ML-r2SCAN+rVV10 with HSE06 band edges gives the Si(110) (Fd3̄m)/CdCl₂(0001) (R3̄m) heterojunction a valence offset (film less substrate) of 3.41 eV. ML-DFT-r2SCAN predicts that Ba₂Pd₆SnGe(401̄) surface (space group C2/m) has a surface energy of 0.89 J/m2. ML-DFT-r2SCAN gives LiAlSiO₄ (space group Pnma) a mean electron effective mass of 0.49 m_e. ML-r2SCAN+rVV10 predicts that melt-quenched amorphous (SiO₂)₀.₆₀₃(Al₂O₃)₀.₂₈₂(ZrO₂)₀.₁₁₅ (remark: a learned potential made the glass) has a formation energy of -3.10 eV/atom. ML-DFT-r2SCAN predicts that Zr₂WPd₂ (space group P4/mbm) has an estimated band gap of 0.00 eV. ML-r2SCAN with HSE06 band edges gives a film of Ni on AlAs(110) (remark: this method failed a lab check) an electron barrier of 0.83 eV. ML-r2SCAN+rVV10 with HSE06 band edges gives a H interstitial defect (Hᵢ) in BaMn₃S₄ (space group Pbcm) (remark: further charges may be stable) a transition level above valence band (0/-1) of 1.64 eV. ML-DFT-r2SCAN predicts that TiNb₂Ir₃ (space group Cmmm) has an estimated band gap of 0.00 eV.